ML estimates for real and hypothetical materials (not calculations)

1. platinous sulfide (PtS) [P4_2/m, tetragonal], As-for-S substitution (As_S), under the most favorable growth conditions for the defect: ML-r2SCAN with HSE06 band edges (remark: further charges may be stable) formation energy with the Fermi level at midgap 0.93 eV
2. SbO2 [P-1]: ML-r²SCAN (remark: without LO-TO splitting) maximum zone-center phonon frequency (no LO-TO splitting) 788 cm⁻¹
3. Ag3SbPd2Au6 [P3m1, trigonal], pair of Au_Ag and Ag_Au antisite defects, charge: 0: ML-r²SCAN formation energy of a close antisite pair -0.11 eV
4. CaRuPtGe2 [I-4m2], Ru and Pt on each other's sites, charge: 0: ML-r²SCAN formation energy of a close antisite pair 0.25 eV
5. Sc27S9N18O [P-62m, hexagonal]: ML-r²SCAN predicted band gap 0.00 eV
6. Mo2SiO7 [I4/mmm], (101) surface: an ML model of the study of adsorption in HSE06+D4 (starting from r2SCAN's structures) ΔE_ads of S (HSE06-D4) -0.12 eV
7. Hf3MgSeO9 [P-1, triclinic], (1 2 -1) slab, from the bulk band edges: ML-r2SCAN+rVV10 IP 6.85 eV
8. amorphous Hf42Si35Ti23 oxide: ML-r²SCAN (remark: a learned potential made the glass) DC dielectric constant 12.5